Calculated results with some random noise added

- monoclinic HfO2, W_Hf-V_O pair: approximate HSE06 binding energy (positive if they attract) (W_Hf(0) + v_O(0) → W_Hf–v_O(0)) 0.57 eV